Surrogate-model predictions

Within ML-predicted r2SCAN, the N interstitial, q = +1 in Y2O3 (bixbyite) is found to have a migration barrier of 1.7 eV.

Nb at a Hf site paired with a C_i interstitial in monoclinic HfO2 was studied in ML-HSE06, where its energy lowering upon pairing, Nb_Hf(+1) + C_i(+2) → Nb_Hf–C_i(+3) equals 0.06 eV.